{"compound": "lanthanum palladium platinum phosphide (La2Pd2Pt6P)", "space_group": "Amm2, #38", "method": "ML-r²SCAN", "perceptual lightness L*": 80.0}
{"compound": "intermetallic KAu8Ga14", "space_group": "I4/mmm, #139", "method": "ML-r2SCAN+rVV10", "perceptual lightness L*": 86.0}
{"compound": "intermetallic KCa2Zn3", "space_group": "P4/mmm, #123", "method": "ML-r²SCAN", "perceptual lightness L*": 80.2}
{"compound": "Tb3Sc3TePt3Se2", "space_group": "Pbam, #55", "method": "ML-r²SCAN", "perceptual lightness L*": 66.0}
{"compound": "intermetallic Hf2Mg3Ir", "space_group": "R-3m, #166", "method": "ML-r²SCAN", "perceptual lightness L*": 78.8}
{"compound": "intermetallic La2Ag4MgSn3", "space_group": "P4mm, #99", "method": "ML-r²SCAN", "perceptual lightness L*": 76.0}
{"compound": "intermetallic BaIn11Sn", "space_group": "C2/m, #12", "method": "ML-r²SCAN", "perceptual lightness L*": 92.5}
{"compound": "WFe4TaHf4Y2", "space_group": "F-43m, #216", "method": "ML-r²SCAN", "perceptual lightness L*": 79.5}
{"compound": "intermetallic Y2MgNi2", "space_group": "Immm, #71", "method": "ML-r²SCAN", "perceptual lightness L*": 79.4}
{"compound": "intermetallic Mg4ZrPt5", "space_group": "P4/mmm, #123", "method": "ML-r²SCAN", "perceptual lightness L*": 83.9}
{"compound": "intermetallic BaNiIrSn2", "space_group": "I-4m2, #119", "method": "ML-r²SCAN", "perceptual lightness L*": 71.9}
{"compound": "Y11Si3Mo2C7", "space_group": "P63mc", "method": "ML-r²SCAN", "perceptual lightness L*": 72.9}
{"compound": "intermetallic Mg2ZrSn", "space_group": "P4/mmm, #123", "method": "ML-r²SCAN", "perceptual lightness L*": 74.6}
{"compound": "Ag12Sb3I2Br", "space_group": "P4/mmm, #123", "method": "ML-r²SCAN", "perceptual lightness L*": 70.7}
{"compound": "CrOs2B4", "space_group": "P-62m", "method": "ML-r²SCAN", "perceptual lightness L*": 75.4}
{"compound": "strontium rhodium carbide (SrRh3C)", "space_group": "Pm-3m, #221", "method": "ML-r²SCAN", "perceptual lightness L*": 80.3}